The ML-estimated electronic permittivity of Sr2RuBr7 has a value of 3.64.

We note that MnTe4Sn2 has an ML-estimated high-frequency dielectric constant of 25.